P63/mmc AgCoO2(10-12) on R-3m Ba3Nb2O8(01-12); ML-r2SCAN+rVV10 (remark: this method failed a lab check); ideal work of separation (W_sep) 1.25 J m⁻²
trigonal Sn3Te2O in P-3m1, no. 164; ML-r2SCAN meta-GGA; K_0 46.3 GPa
amorphous Ga0.09Ge0.16As0.13Te0.58Se0.04; an ML model of a learned potential; density 5.22 g cm⁻³
hexagonal carbon (C) in P63/mmc, no. 194, Ag at infinite dilution; ML-r2SCAN+rVV10; enthalpy of dissolution of the solute from its elemental form 7.61 eV